{"formula": "Hf₅Zr₅Ga₆(013)", "sg": "Amm2", "xc": "ML-r²SCAN", "WF [eV]": 3.97}
{"formula": "TiIr₄V₃(101̄7)", "sg": "R3̄m", "xc": "ML-GGA-PBEsol", "WF [eV]": 4.59}
{"formula": "Hf7ZrTa3Fe4Ag3", "sg": "C2/m", "case": "(20-1) surface", "xc": "ML-r²SCAN", "WF [eV]": 3.90}
{"formula": "Zr6ZnCa", "sg": "Pm-3", "case": "(211) surface", "xc": "ML-r²SCAN", "WF [eV]": 3.31}
{"formula": "Ta₅Ru₆Al(103)", "sg": "Immm", "xc": "ML-GGA-PBEsol", "WF [eV]": 4.29}
{"formula": "Ac12CoIr3N4", "sg": "P-1", "case": "(001) surface", "xc": "ML-r²SCAN", "WF [eV]": 2.46}
{"formula": "WRu₃P₂(120)", "sg": "Pmc2₁", "xc": "ML-r²SCAN", "WF [eV]": 4.66}
{"formula": "Rh₃Ir₃Al₂(104)", "sg": "P4/mmm", "xc": "ML-r²SCAN", "WF [eV]": 5.05}
{"formula": "WIr3", "sg": "P63/mmc", "case": "(10-10) surface", "xc": "ML-GGA-PBEsol", "WF [eV]": 5.26}
{"formula": "Rb₂AgCl₃F(013)", "sg": "Immm", "xc": "ML-r²SCAN+rVV10", "WF [eV]": 5.54}
{"formula": "SnMoZn(001)", "sg": "P4/nmm", "xc": "ML-r²SCAN", "WF [eV]": 4.40}
{"formula": "Cu₄Hg(011)", "sg": "Immm", "xc": "ML-r²SCAN", "WF [eV]": 4.41}